Approximate values from a learned model for real and hypothetical materials (not calculations).

At the ML-r2SCAN level, a PtGe2/c-BN(110) Schottky junction shows a specific interfacial energy of 3.73 J/m².
At the ML-r2SCAN level, a ScCu/CdSe(10-10) Schottky junction shows a specific interfacial energy of -1.30 J/m².
According to ML-r2SCAN, PtPb4 on ZnTe(001) has a specific interfacial energy of 0.45 J/m².
According to ML-r2SCAN, a Ni3Sn4/AlGaN2(000-1) Schottky junction has a specific interfacial energy of 2.01 J/m².
At the ML-r2SCAN level, a Cr3Ge/N-terminated diamond(111) Schottky junction shows a specific interfacial energy of 4.37 J/m².
At the ML-r2SCAN level, an ErS/O-terminated diamond(110) Schottky junction shows a specific interfacial energy of -3.48 J/m².
According to ML-r2SCAN, a Ni/6H-SiC(0001) Schottky junction has a specific interfacial energy of 1.02 J/m².
At the ML-r2SCAN level, a Ta5Sb4/Si(111) Schottky junction, with B segregation shows a specific interfacial energy of 1.01 J/m².
According to ML-r2SCAN, Nb3Te on BAs(001) has a specific interfacial energy of 0.73 J/m².
According to ML-r2SCAN, Hf2Au on InAs(001) has a specific interfacial energy of 0.15 J/m².
According to ML-r2SCAN, NiGe on InGaP2(110) has a specific interfacial energy of 0.97 J/m².
According to ML-r2SCAN, a LaRu2/AlGaN2(10-10) Schottky junction has a specific interfacial energy of 0.49 J/m².
At the ML-r2SCAN level, LaRh3 on AlSb(110) shows a specific interfacial energy of -0.50 J/m².
According to ML-r2SCAN, an Al/CdTe(001) Schottky junction has a specific interfacial energy of 0.80 J/m².
At the ML-r2SCAN level, a V2AlC/InGaAs2(110) Schottky junction shows a specific interfacial energy of 0.69 J/m².
According to ML-r2SCAN, a SnP3/InGaP2(110) Schottky junction has a specific interfacial energy of 0.63 J/m².
According to ML-r2SCAN, a Ni/4H-SiC(000-1) Schottky junction has a specific interfacial energy of 1.06 J/m².
At the ML-r2SCAN level, a LaH2/AlGaN2(000-1) Schottky junction shows a specific interfacial energy of 0.50 J/m².
According to ML-r2SCAN, a HfOs/InAlP2(001) Schottky junction has a specific interfacial energy of 0.69 J/m².
At the ML-r2SCAN level, a Ti5Te4/InAlP2(001) Schottky junction shows a specific interfacial energy of 0.14 J/m².
At the ML-r2SCAN level, a CoIn2/AlN(000-1) Schottky junction shows a specific interfacial energy of 1.85 J/m².
At the ML-r2SCAN level, AuSn on GaAs(001) shows a specific interfacial energy of 0.70 J/m².
According to ML-r2SCAN, a ScRh3/diamond(111) Schottky junction has a specific interfacial energy of 3.10 J/m².
According to ML-r2SCAN, an Ag3Sn/GaP(110) Schottky junction has a specific interfacial energy of 0.82 J/m².
According to ML-r2SCAN, Sc5Sn3 on O-terminated diamond(001) has a specific interfacial energy of -5.63 J/m².
At the ML-r2SCAN level, a ScRu/GaN(0001) Schottky junction shows a specific interfacial energy of 0.83 J/m².
At the ML-r2SCAN level, a MoN/BP(110) Schottky junction shows a specific interfacial energy of -1.79 J/m².
At the ML-r2SCAN level, a Ta3Sb/Ge(110) Schottky junction shows a specific interfacial energy of 0.88 J/m².
According to ML-r2SCAN, ScSn2 on GaP(001) has a specific interfacial energy of 0.12 J/m².
At the ML-r2SCAN level, a ScCu/Si(001) Schottky junction, with Ba segregation shows a specific interfacial energy of -0.25 J/m².
According to ML-r2SCAN, TiGe2 on AlGaN2(10-10) has a specific interfacial energy of 0.99 J/m².
According to ML-r2SCAN, a Co2Si/N-terminated diamond(001) Schottky junction has a specific interfacial energy of 3.64 J/m².